1. CrMn3 (Fm-3m): ML-r²SCAN bulk modulus 83 GPa